| Formula | Symmetry | System | Functional | Result |
|---|---|---|---|---|
| (212) BeSiB₂ surface | P4₂/mmc | - | an ML model of the study of adsorption in HSE06 (starting from r2SCAN's structures) | adsorption energy of S by HSE06 -1.81 eV |
| (110) Y₅InAs₄ surface | Cmcm | - | ML-RPBE | adsorption energy of H by RPBE -0.31 eV |
| (201̄) SrPt₂Sn₃ surface | C2/m | - | ML-RPBE | adsorption energy of O by RPBE -0.03 eV |
| (101̄4) Zr₆Ni₁₉Ge₇ surface | R3̄m | - | ML-DFT (r2SCAN) | adsorption energy of H by r2SCAN -1.08 eV |
| (100) LiTi₂Mn₅Te₆S surface | Cm | - | an ML model of the study of adsorption in HSE06 (starting from r2SCAN's structures) | adsorption energy of H by HSE06 0.24 eV |
| (114) TiZr₂Al₅ surface | I4/mmm | - | ML-RPBE | adsorption energy of CH3 by RPBE 0.16 eV |
| (100) MgCdSi₂As₄ surface | I4̄ | - | ML-RPBE | adsorption energy of C by RPBE 3.15 eV |
| (001) Cs₂GeTe₃ surface | Imm2 | - | ML-RPBE | adsorption energy of N by RPBE 2.05 eV |
| DyAu4P3 | P4/mmm | (102) surface | ML-DFT (r2SCAN) | adsorption energy of CH3 by r2SCAN 0.40 eV |
| (001) YSc₂Al surface | Immm | - | ML-RPBE | adsorption energy of CO by RPBE -2.90 eV |
| (110) Pb₃Zn₃W₂O₁₂ surface | Ia3̄d | - | an ML model of the study of adsorption in HSE06+D4 (starting from r2SCAN's structures) | adsorption energy of CO by HSE06+D4 -0.61 eV |
| (101̄0) LaPd₂Pt₃ surface | P6/mmm | - | ML-RPBE | adsorption energy of H by RPBE -0.64 eV |